{"compound": "CoGa2As3", "space_group": "P-4m2", "system": "Va_{As}⁰, arsenic-rich environment", "method": "ML-DFT-r2SCAN", "defect formation energy [eV]": 2.2}
{"compound": "MoVC2", "space_group": "R-3m", "system": "(10-11) surface plane", "method": "ML-DFT-r2SCAN", "r2SCAN-calculated nitrogen adsorption energy ΔE_N [eV]": -0.7}
{"compound": "Cs2Zn3Ge2S8", "space_group": "P-1", "method": "ML-r2SCAN and r2SCAN+rVV10", "static dielectric constant ε0": 8}
{"compound": "melt-quenched amorphous lutetium aluminum hafnium oxide (Lu0.4Al0.36Hf0.24O1.62)", "method": "ML-r2SCAN+rVV10", "remark": "a learned potential made the glass", "E_form [eV atom⁻¹]": -3.6}
{"compound": "Rb8CeSc6Pa3P2S25", "space_group": "P-1", "method": "ML-DFT-HSE06", "predicted VBM–CBM gap [eV]": 2.4}
{"compound": "MnMoF6", "space_group": "R-3", "method": "ML-r2SCAN+U", "E_form [eV atom⁻¹]": -2.8}
{"compound": "HfCO4", "space_group": "P-1", "system": "Va_{O}⁰, oxygen-rich environment", "method": "ML-DFT-r2SCAN", "defect formation energy [eV]": 4.4}
{"compound": "Ho2SnSe", "space_group": "I4_1/amd", "system": "(001) surface plane", "method": "ML-DFT-r2SCAN", "work function Φ [eV]": 3.9}
{"compound": "cubic PbS(111)/rhombohedral Al2O3(01-12) stack, lattice match 2", "method": "ML-r2SCAN+rVV10", "remark": "this method failed a lab check", "interface separation energy [J/m2]": 0.4}
{"compound": "LaMg4Ag2", "space_group": "P4_2/mnm", "method": "ML-DFT-r2SCAN", "E_form [eV atom⁻¹]": -0.2}
{"compound": "ZnAlON", "space_group": "Pmc2_1", "system": "F_{O}", "method": "ML-DFT-HSE06", "remark": "further charges may be stable", "(1+/0) thermodynamic transition level above the valence band edge [eV]": 3.4}
{"compound": "orthorhombic MoO3(100) on tetragonal BaSrTi2O6(100) [perovskite (110)]", "method": "ML-r2SCAN+rVV10 with HSE06 band edges", "valence band step from BaSrTi2O6 to MoO3 [eV]": -2.1}